# Approximate values from a learned model for known or invented materials

[ML-r²SCAN] LiBe2BO4 (I-42m), (103) surface: ionization potential = 6.30 eV
[ML-r2SCAN with HSE06 band edges] double perovskite La₂ZnTiO₆, Li_Zn center, at the defect's most favorable μ limit (remark: further charges may be stable): formation energy with Fermi level in mid gap = -0.63 eV
[ML-r²SCAN] AlBC (P-6m2), (20-21) surface: adsorption energy of H by r2SCAN = -0.71 eV
[ML-r2SCAN+rVV10] Pm-3m ScPd3(110) on F-43m CdSe(110) (remark: this method failed a lab check): work of separation = 1.88 J/m²
[ML-r2SCAN with HSE06 band edges] Li₃Zn₃GaAs₄ (P-43m, #215), V_Zn center (remark: further charges may be stable): transition level above valence band (0/-1) = 0.00 eV
[ML-r²SCAN] VMn7C2 (P4/mmm), (112) surface: work function = 4.16 eV
[ML-r²SCAN] MoIr₃ contact to AlAs(001): interface energy = 1.11 J/m²
[ML-r²SCAN] SrYSc2Al4 (R-3m): bulk modulus = 59 GPa
[ML-r2SCAN0] UO₂(SeO₄) (P-1, #2): static permittivity = 7.6
[ML-r2SCAN+rVV10] BaMg₃Cu₄Pd₂O₁₂ (Cmc2₁, #36): estimated band gap = 0.53 eV
[ML-r²SCAN] Sr2La3Ge12PdPt4Au2 (I4mm): shear modulus = 36.5 GPa
[ML-HSE06 + SOC] Hg₀.₄₃₇₅Zn₀.₅₆₂₅S₀.₅Se₀.₅/Al₀.₃₇₅Ga₀.₆₂₅As₀.₅₆₂₅Sb₀.₄₃₇₅ heterostructure on a (001) GaSb substrate (remark: this method failed a lab check): hole barrier from the first layer into the second = -0.75 eV
[ML-r²SCAN] HfNb on amorphous Al2O3 with 7 O/nm² between them (remark: a learned potential made the glass): unrelaxed work of separation = 2.60 J/m²
[ML-r2SCAN+rVV10] AlSbGa₂O₆ (C2/c, #15), (3 1 -1) surface plane: surface energy = 0.96 J/m²
[an ML model of the study of adsorption in HSE06+D4 (starting from r2SCAN's structures)] LuYF₆ (R-3, #148), (32-51) surface plane: adsorption energy of CO by HSE06+D4 = -0.58 eV
[ML-r2SCAN+rVV10] V₃Sn (Pm-3n, #223), (1 0 0) surface plane: work function = 4.10 eV
[ML-r2SCAN with HSE06 band edges] SrCaZnP₂ (Cmc2₁, #36), Al_Zn center (remark: further charges may be stable): transition level above valence band (+1/0) = 1.05 eV
[an ML model of a dielectric-dependent hybrid + SOC] Sr0.5Pb0.5Zr0.25Sn0.75O3/LaLuO3 on KNbO3(001) (remark: this method failed a lab check): electron barrier from the first layer into the second = 2.47 eV
[ML-r2SCAN+U and HSE06] NaPuMo₂O₈ (I-4, #82): static permittivity = 13.4
[ML-r2SCAN+U] Sc₂GaVO₆ (Ibca, #73): bulk modulus = 194 GPa
[ML-HSE06] Cu₂HgSiSe₂S₂ (Fmm2, #42), Cl_Se center (remark: further charges may be stable): transition level above valence band (+1/0) = 1.24 eV
[ML-r2SCAN with HSE06 band edges] Ag₂MoO₄ (Pnma, #62), Agᵢ center, at the defect's most favorable μ limit (remark: further charges may be stable): formation energy with Fermi level in mid gap = 0.64 eV
[ML-r2SCAN with HSE06's shift] Hf₀.₃₅Al₀.₃₁Si₀.₁₈Sr₀.₁₆O₁.₂₄₆N₀.₂₉₂ glass (remark: a learned potential made the glass; this method failed a lab check): estimated Tauc gap = 4.48 eV
[ML-r²SCAN] Zr₂B₂Pd₃Au₉ (C2/m, #12): plasma frequency = 3.59 eV
[ML-r²SCAN] Mo₅₅Al₁₆B₂₉ glass (remark: a learned potential made the glass): formation energy = -0.07 eV/atom
[ML-r2SCAN+rVV10 with HSE06 band edges] TiAl(101) on Li-ended LiAlO2(101) (γ-LiAlO2 structure): electron barrier = 1.84 eV
[ML-r²SCAN] LaPO₃ (P2₁/m, #11), (1 1 -1) surface plane: ionization potential = 5.56 eV
[ML-r²SCAN] LuYO₂(O₂) (P3m1, #156): bulk modulus = 163 GPa
[ML-r2SCAN+rVV10] C12H16MgO8 (P21/c): energy of formation = -0.65 eV per atom
[ML-r2SCAN+rVV10 with HSE06 band edges] chalcopyrite AgGaTe₂(103) with a rhombohedral RbHoO₂(0001) overlayer (remark: 4f levels left out): valence offset (film less substrate) = 0.05 eV
[ML-r2SCAN+rVV10] MgPuCl₆ (Pnn2, #34): hole mass = 5.1 m_e
[ML-r2SCAN+rVV10] Si₀.₅₆Bi₀.₂₇Pb₀.₁₁Al₀.₀₆O₁.₃₂N₀.₂₇ glass (remark: a learned potential made the glass): density = 5.07 g/cm³